* Si0.47P0.39B0.14O2.125 glass: ML-r2SCAN meta-GGA (remark: a learned potential made the glass) zero-frequency dielectric constant 4.22
* La0.85Y0.15O1.5 glass: ML-r2SCAN meta-GGA (remark: a learned potential made the glass) zero-frequency dielectric constant 25.3
* amorphous Ge43As19Sb8Ti30: ML-r2SCAN meta-GGA (remark: a learned potential made the glass) zero-frequency dielectric constant 22.4
* SiYOxNy glass (Si:Y = 64:36, O:N = 42:58): ML-r2SCAN meta-GGA (remark: a learned potential made the glass) zero-frequency dielectric constant 12.6
* Zr0.79La0.21O1.895 glass: ML-r2SCAN meta-GGA (remark: a learned potential made the glass) zero-frequency dielectric constant 24.4
* Sn0.62Ta0.22In0.16O2.03 glass: ML-r2SCAN meta-GGA (remark: a learned potential made the glass) zero-frequency dielectric constant 15.7
* Ge0.59Al0.41O1.795 glass: ML-r2SCAN meta-GGA (remark: a learned potential made the glass) zero-frequency dielectric constant 7.6
* Ge0.44Pb0.32W0.24O1.92 glass: ML-r2SCAN meta-GGA (remark: a learned potential made the glass) zero-frequency dielectric constant 12.7
* amorphous Pb53Fe47 oxide: ML-r2SCAN meta-GGA (remark: a learned potential made the glass) zero-frequency dielectric constant 18.7
* Zn0.54Sn0.31W0.15O1.61 glass: ML-r2SCAN meta-GGA (remark: a learned potential made the glass) zero-frequency dielectric constant 14.9
* amorphous Hf42Zr23Ta20Ti15 oxide: ML-r2SCAN meta-GGA (remark: a learned potential made the glass) zero-frequency dielectric constant 21.1
* amorphous Ta56Ti36Bi8 oxide: ML-r2SCAN meta-GGA (remark: a learned potential made the glass) zero-frequency dielectric constant 23.2